Estimates, from a fitted model

ML-estimated electronic permittivity:
ErTa₂AlO₈ (erbium tantalum aluminum oxide) | 4.3
In5Li3O24V6 | 3.8
cubic CaCu₃Ge₄Se₁₂ (Im3̄) | 8
Ba₄Ti₃O₁₀ (barium titanium oxide) | 4.7
LiFeS₂ (lithium iron sulfide) | 6.7
Sm₂Si₃P₂.₄N₁.₆O₃ | 5.8
Fe₀.₉₁Cu₀.₀₉Cr₂S₄ (iron copper chromium sulfide) | 12
Ba2Mg2Co12O22 | 5.5
Mn₂S₉Sn₃Tl₂ | 6.7
InSb₀.₀₃As₀.₉₇ | 12
Rb₃P₄ (rubidium phosphide) | 5.6
Fe₄O₀.₁₈Te₂.₈₂S | 12
Pd₀.₂₉₁Pt₀.₆₇₉S₂ (palladium platinum sulfide) | 15
In₂Si₀.₁₅O₂.₈₅ | 4.2
Nd₂Ta₂Nb₃Ag₃O₁₇ | 5.2
VO0.8Se1.2 | 11
Sn(SeO4)2 (Pnma) | 3.2
rhombohedral scandium sesquiselenide (R3̄m) | 8
Cs₂AgP (cesium silver phosphide) | 5.9
H3Bi (C2/m) | 6.8
Li₂ZnCd₃Ga₂Se₈ | 5.6
LuSbS₄ | 7.1
CdBi₀.₃Sb₁.₇Te₄ | 30
Sc2Ba3Ge3O12 | 3.4